Surrogate-model predictions

## ferroelectric orthorhombic HfO2, complex of substitutional molybdenum on the hafnium site and substitutional lithium on the hafnium site
estimated DFT-HSE06 results
binding energy (positive if they attract) (Li_Hf(-3) + Mo_Hf(+1) → Li_Hf–Mo_Hf(-2)): 0.84 eV